Crystal & Case & Functional & Heat of solution from its element [eV] \\
\hline
face-centered cubic Mo & manganese dissolved at low concentration & ML-r²SCAN & 0.28 \\